Neural-network predictions (not simulated directly)

Within ML-r²SCAN+rVV10, a-(Al2O3)0.48(In2O3)0.33(La2O3)0.19 (remark: a learned potential made the glass) is found to have an E-modulus of 108 GPa. a-Si0.47Ca0.44Mg0.09O0.705N0.51 was studied in ML-r²SCAN+rVV10 (remark: a learned potential made the glass), where its E-modulus equals 107 GPa. Within ML-r²SCAN+rVV10, a-(Ga2O3)0.493(ZrO2)0.507 (remark: a learned potential made the glass) is found to have an E-modulus of 121 GPa. Within ML-r²SCAN+rVV10, a-C70Si15H15 (mass density 2.656 g cm⁻³) (remark: a learned potential made the glass) is found to have an E-modulus of 294 GPa. Within ML-r²SCAN+rVV10, amorphous Si91B9 oxynitride with 20% N (remark: a learned potential made the glass) is found to have an E-modulus of 89 GPa. amorphous Zn77Ag17W6 oxide was studied in ML-r²SCAN+rVV10 (remark: a learned potential made the glass), where its E-modulus equals 78 GPa. Within ML-r²SCAN+rVV10, a-Co57H43 (mass density 1.820 g cm⁻³) (remark: a learned potential made the glass) is found to have an E-modulus of 122 GPa. Within ML-r²SCAN+rVV10, a-(SiO2)0.463(Al2O3)0.22(HfO2)0.317 (remark: a learned potential made the glass) is found to have an E-modulus of 104 GPa. Within ML-r²SCAN+rVV10, a-Sb38S62 (remark: a learned potential made the glass) is found to have an E-modulus of 19.5 GPa. Within ML-r²SCAN+rVV10, amorphous hafnium zinc zirconium oxide (Zn/(Hf+Zn+Zr) = 0.06, Zr/(Hf+Zn+Zr) = 0.03) (remark: a learned potential made the glass) is found to have an E-modulus of 149 GPa. Fe88Si7B5 amorphous alloy was studied in ML-r2SCAN (remark: a learned potential made the glass; the modulus is about 15% above a fully relaxed glass's), where its E-modulus equals 151 GPa. Within ML-r²SCAN+rVV10, a-Sb54Se21S25 (remark: a learned potential made the glass) is found to have an E-modulus of 22.9 GPa. Within ML-r2SCAN, Fe51Ta49 amorphous alloy (remark: a learned potential made the glass; the modulus is about 15% above a fully relaxed glass's) is found to have an E-modulus of 147 GPa. Within ML-r²SCAN+rVV10, a-(WO3)0.568(Y2O3)0.161(B2O3)0.129(SiO2)0.142 (remark: a learned potential made the glass) is found to have an E-modulus of 48.5 GPa. a-(SiO2)0.488(Nb2O5)0.19(TiO2)0.321 was studied in ML-r²SCAN+rVV10 (remark: a learned potential made the glass), where its E-modulus equals 68 GPa. a-Ga26As27Se47 was studied in ML-r²SCAN+rVV10 (remark: a learned potential made the glass), where its E-modulus equals 30.8 GPa. Within ML-r²SCAN+rVV10, amorphous As54Sn38Ge8 oxide (remark: a learned potential made the glass) is found to have an E-modulus of 67 GPa. a-(In2O3)0.46(MgO)0.54 was studied in ML-r²SCAN+rVV10 (remark: a learned potential made the glass), where its E-modulus equals 115 GPa. a-(Ta2O5)0.316(GeO2)0.303(TiO2)0.303(HfO2)0.079 was studied in ML-r²SCAN+rVV10 (remark: a learned potential made the glass), where its E-modulus equals 88 GPa. amorphous BSiON (29.3 at.% B, 13.2 at.% Si, 31.6 at.% O and 25.9 at.% N) was studied in ML-r²SCAN+rVV10 (remark: a learned potential made the glass), where its E-modulus equals 83 GPa. amorphous Zr46Se40Al14 was studied in ML-r²SCAN+rVV10 (remark: a learned potential made the glass), where its E-modulus equals 83 GPa. amorphous Sn64Si36 oxide was studied in ML-r²SCAN+rVV10 (remark: a learned potential made the glass), where its E-modulus equals 90 GPa. a-(B2O3)0.36(La2O3)0.23(Ta2O5)0.22(Al2O3)0.19 was studied in ML-r²SCAN+rVV10 (remark: a learned potential made the glass), where its E-modulus equals 78 GPa. a-(CaO)0.53(ZrO2)0.47 was studied in ML-r²SCAN+rVV10 (remark: a learned potential made the glass), where its E-modulus equals 98 GPa. amorphous lead hafnium tantalum oxide (Hf/(Pb+Hf+Ta) = 0.31, Ta/(Pb+Hf+Ta) = 0.16) was studied in ML-r²SCAN+rVV10 (remark: a learned potential made the glass), where its E-modulus equals 54 GPa. amorphous hafnium gallium yttrium oxide (Ga/(Hf+Ga+Y) = 0.11, Y/(Hf+Ga+Y) = 0.09) was studied in ML-r²SCAN+rVV10 (remark: a learned potential made the glass), where its E-modulus equals 144 GPa. a-(SnO2)0.72(ZnO)0.204(Ga2O3)0.075 was studied in ML-r²SCAN+rVV10 (remark: a learned potential made the glass), where its E-modulus equals 124 GPa. Within ML-r²SCAN+rVV10, a-Ge36Sb44Se20 (remark: a learned potential made the glass) is found to have an E-modulus of 37.9 GPa. amorphous Si43B36Ta21 oxide was studied in ML-r²SCAN+rVV10 (remark: a learned potential made the glass), where its E-modulus equals 52.8 GPa. amorphous Si52Hf40Ti8 oxide was studied in ML-r²SCAN+rVV10 (remark: a learned potential made the glass), where its E-modulus equals 85 GPa. Within ML-r²SCAN+rVV10, amorphous S28Sb7Te65 (remark: a learned potential made the glass) is found to have an E-modulus of 18.6 GPa. Within ML-r²SCAN+rVV10, a-Nb0.71Sr0.21Sc0.08O1.776N0.219 (remark: a learned potential made the glass) is found to have an E-modulus of 79 GPa.